Task: estimate the ML-r2SCAN meta-GGA result for the neutral point defect V_O in Al2Si2O7 (P-1) (O-rich limit).
Answer: change in net magnetic moment 0.00 Bohr magnetons

Q: What does ML-r2SCAN meta-GGA give for the neutral point defect V_Cs in Cs2C9 (P6/mmm) (Cs-rich limit)?
A: The change in net magnetic moment is 0.15 Bohr magnetons.

Task: estimate the ML-r²SCAN+rVV10 result for the neutral point defect V_P in Ag3Ti3P7S25 (P6_3) (P-rich limit).
Answer: change in net magnetic moment 1.00 Bohr magnetons

Q: What does ML-r2SCAN meta-GGA give for the neutral point defect V_Ni in Ba3NiIrO6 (R-3c) (Ni-rich limit)?
A: The change in net magnetic moment is -2.59 Bohr magnetons.

Q: What does ML-r2SCAN meta-GGA give for the neutral point defect V_H in C12H13O9Rb (P-1) (H-rich limit)?
A: The change in net magnetic moment is 1.01 Bohr magnetons.

Task: estimate the ML-r2SCAN meta-GGA result for the neutral point defect V_In in Ta2In (P4_2/mnm) (In-rich limit).
Answer: change in net magnetic moment -0.01 Bohr magnetons

Q: What does ML-r2SCAN meta-GGA give for the neutral point defect V_Mn in Sr5Mn3 (P6_3/mcm) (Mn-rich limit)?
A: The change in net magnetic moment is 2.13 Bohr magnetons.

Q: What does ML-r2SCAN meta-GGA give for a neutral Mn vacancy in Ir2MnRh (Fm-3m) (Mn-rich)?
A: The change in net magnetic moment is 4.77 Bohr magnetons.

Q: What does ML-r2SCAN meta-GGA give for the neutral point defect V_Sr in Sr2O2(O2) (C2/m) (Sr-rich limit)?
A: The change in net magnetic moment is 2.44 Bohr magnetons.

Q: What does ML-r2SCAN meta-GGA give for the neutral point defect V_S in BaCu2ThS4 (C2/m) (S-rich limit)?
A: The change in net magnetic moment is 0.00 Bohr magnetons.

Q: What does ML-r2SCAN meta-GGA give for the neutral point defect V_O in Pb2CoMnO6 (C2/c) (O-rich limit)?
A: The change in net magnetic moment is 1.61 Bohr magnetons.

Q: What does ML-r²SCAN+rVV10 give for the neutral point defect V_O in Sb2TeO2 (R3m) (O-rich limit)?
A: The change in net magnetic moment is 0.00 Bohr magnetons.

Q: What does ML-r2SCAN meta-GGA give for the neutral point defect V_K in KCo2Al20 (I-4) (K-rich limit)?
A: The change in net magnetic moment is -0.02 Bohr magnetons.

Q: What does ML-r2SCAN meta-GGA give for the neutral point defect V_Ag in FeAgSb (P4/nmm) (Ag-rich limit)?
A: The change in net magnetic moment is 0.02 Bohr magnetons.

Q: What does ML-r2SCAN meta-GGA give for the neutral point defect V_In in InMo4S8 (R3m) (In-rich limit)?
A: The change in net magnetic moment is -2.96 Bohr magnetons.

Task: estimate the ML-r2SCAN meta-GGA result for the neutral point defect V_O in Ba2Bi2Ir2OF2 (I4/mmm) (O-rich limit).
Answer: change in net magnetic moment 0.01 Bohr magnetons